Predictions of a model fitted to DFT:

* Pr₄SbTe₃ (I4/mmm), neutral v_{Pr}, in the praseodymium-rich limit: ML-r2SCAN+rVV10 E_f 1.60 eV